Estimates, from a fitted model

# ML-estimated melting temperature T_m [K]; ML-estimated enthalpy of formation from the elements [eV/atom]
CoBr3: 500 -0.59
In2Se2.7S0.3 [R-3m]: 1100 -0.63
Ge13Os [C2/m, No. 12]: 910 -0.01
Rb3Bi2SbI3Cl9: 650 -1.27
Al2Ca3O12Ti3: 2000 -3.45
Ni5Pt2: 1700 -0.09
CaH2As2O7: 930 -1.78
anticotunnite cesium selenide: 900 -1.32
AsZr3: 2000 -0.85
I3Au: 500 -0.06
RhSi2: 1600 -0.50
CrGa2: 1000 -0.12
magnesium germanium phosphide: 1300 -0.41
Cs2CoI4: 740 -1.19
Yb2Gd4Si2O13: 2300 -3.68
TlNdS2: 1500 -1.65
CsSb(AsSe3)2: 740 -0.40
Na2AgAsAu2Se6: 760 -0.37
AuSb: 720 -0.05
Rb6TbY2Br12I3: 960 -2.04
CaSr2H6: 1200 -0.61
Cl2O5Se2: 290 -0.56
EuAs3O9 [P-1, No. 2]: 1200 -1.92
phosphorus pentachloride: 250 -0.75